Compound	Space group	Method	Predicted bandgap [eV]
Ca5Sn3S	I4/mcm	ML-r²SCAN	0.00
YPd5Ag2 intermetallic	#139	ML-r²SCAN	0.00
Al2FeCu3Pd2Rh4	P1	ML-r²SCAN	0.00
Tl3ZrF7	R3m	ML-r²SCAN	4.07
Sc4FeGe2Pt12	#123	ML-r²SCAN	0.00
ScAl12V6O6	R-3m	ML-r²SCAN	0.00
Sr3In2Cu9 intermetallic	#71	ML-r²SCAN	0.00
Ti4Pb2C2O	#164	ML-r²SCAN	0.00